Machine-learning estimates, not calculations

Calculations on the B2 VTc (110)/cubic Fe$_3$O$_4$ (110) interface with ML-predicted r2SCAN+rVV10 yield a work of separation (WoS) of 3.67 J/m2.
With ML-predicted r2SCAN+rVV10, we obtain for FeB-type TiSi (110) with a Zn (0001) overlayer (remark: this method has passed no lab check, and failed one on pairs that react) an interfacial cleavage energy of 1.85 J/m2.